# A fitted model's guesses for possibly hypothetical materials (not simulated directly)

GeS₂ (P6₃/mmc), Al substitutional on Ge, in the growth that favours it most by ML-r2SCAN+rVV10 with HSE06 band edges (remark: further charges may be stable) => formation energy with Fermi level at valence band top (charge -1) 1.4 eV
HfCuGaGe (P4/nmm) by ML-r2SCAN => elastic constant (C12) 88 GPa
SrMnNP₂ (I4̄m2) by ML-r2SCAN => lowest plasma frequency 1.5 eV
Sc2HfRu3 (P-3m1) by ML-r2SCAN => interband ε2 (1.25 eV) 4.7
CrB₂Mo₂WC₂ (P6̄2m) by ML-r2SCAN => hydrostatic bulk modulus 314 GPa
Zr₆FeAl₂ (P6̄2m) by ML-r2SCAN => widest phonon gap 21 cm-1
C₁₂H₆F₄ (P1̄) by ML-r2SCAN+rVV10 shifted to the HSE06 gap => onset of direct absorption at 10 per μm 3.9 eV
V2S3 (P6322) by ML-r2SCAN => Debye temperature of the mean phonon frequency 504 K
Sc₆Pd₅Ir (Immm) by ML-r2SCAN => mean interband ε2 from 800 to 2500 nm 19
YBiS₃ (P2₁/m) by ML-r2SCAN+rVV10 and r2SCAN => electron polaron mass 1.0 m_e
Mg₈Sc₆Ga₅ (P4/mmm) by ML-r2SCAN => elastic constant (C44) 51 GPa
CuInZrSeS₂ (Cmcm) by ML-r2SCAN shifted to the HSE06 gap => refractive index at 589 nm (along c) 4.3